Machine-learning estimates, not calculations

## F-43m InP(110) on P4/nmm LaCuOSe(100)
estimated r²SCAN+rVV10 results
ideal work of separation: 0.63 J/m2

## MnPt(101) deposited on Gd2BiO2(001)
estimated r²SCAN+rVV10 results
ideal work of separation: 2.75 J/m2

## ErMg(100) deposited on hexagonal GaN(10-10)
estimated r²SCAN+rVV10 results
remark: this method failed a lab check: work of separation
ideal work of separation: 3.03 J/m2

## Bi2Ru2O7(111) deposited on ThNi2(10-10)
estimated r²SCAN+rVV10 results
ideal work of separation: 4.27 J/m2

## Al3Sc(111)/LaInO3(010) interface
estimated r²SCAN+rVV10 results
remark: this method failed a lab check: a work of adhesion's change between two substrates
ideal work of separation: 2.82 J/m2

## TaN(10-10) [P-6m2] deposited on CaO(100)
estimated r²SCAN+rVV10 results
remark: this method failed a lab check: work of separation
ideal work of separation: 0.72 J/m2

## Fm-3m BaSe(100) on P-3m1 Tm2O2S(0001)
estimated r²SCAN+rVV10 results
ideal work of separation: 0.48 J/m2

## TiSi2(001) [Cmcm] deposited on Al(110)
estimated r²SCAN+rVV10 results
ideal work of separation: 1.78 J/m2